Surrogate-model predictions

[ML-estimated HSE06] wurtzite GaN [P63mc], La on Ga's site next to Sc on Ga's site: pairing energy (La_Ga^0 + Sc_Ga^0 → (La_Ga-Sc_Ga)^0, energy released on pairing) = 0.03 eV
[ML-estimated HSE06] zinc blende indium phosphide, B-N pair (B_In–N_i): pairing energy (B_In^0 + N_i^- → (B_In-N_i)^-, energy released on pairing) = 0.69 eV
[ML-HSE06] zinc blende gallium arsenide [F-43m, No. 216], Ta-N pair (Ta_Ga–N_i): pairing energy (neutral pair from neutral constituents, energy released on pairing) = 1.22 eV
[surrogate HSE06] anatase (TiO2), K on Ti's site next to Y on Ti's site: pairing energy (K_Ti^+ + Y_Ti^- → (K_Ti-Y_Ti)^0, energy released on pairing) = 0.29 eV
[estimated HSE06] CuAu-type In0.5Ga0.5As, Ge-Ge pair (Ge_In–Ge_In), alloy in an ordered configuration: pairing energy (Ge_In^+ + Ge_In^+ → (Ge_In-Ge_In)^2+, energy released on pairing) = -0.34 eV
[surrogate HSE06] hexagonal lanthanum oxide, Ga-Na pair (Ga_La–Na_La): pairing energy (EF at midgap, energy released on pairing) = 0.19 eV
[surrogate HSE06] diamond cubic silicon, pair made of a substitutional Be dopant and a vanadium interstitial defect: pairing energy (neutral pair from neutral constituents, energy released on pairing) = 3.44 eV
[ML-HSE06] β-silicon nitride, pair made of Br replacing N and a vanadium interstitial defect: pairing energy (Br_N^2- + vanadium_i^- → (Br_N-vanadium_i)^3-, energy released on pairing) = 0.63 eV
[ML-estimated HSE06] β-Ga2O3 [C2/m], In on Ga's site next to interstitial Cu: pairing energy (neutral pair from neutral constituents, energy released on pairing) = 0.04 eV
[ML-predicted HSE06] wurtzite zinc oxide [P63mc, No. 186], Mg-Ni pair (Mg_Zn–Ni_i): pairing energy (Mg_Zn^0 + Ni_i^+ → (Mg_Zn-Ni_i)^+, energy released on pairing) = 0.02 eV
[ML-predicted HSE06] cubic diamond (carbon), F-Ge pair (F_C–Ge_C): pairing energy (F_C^+ + Ge_C^0 → (F_C-Ge_C)^+, energy released on pairing) = 2.31 eV
[ML-estimated HSE06] theta-alumina [C2/m, No. 12], C-C pair (C_Al–C_O): pairing energy (C_Al^- + C_O^2- → (C_Al-C_O)^3-, energy released on pairing) = 2.18 eV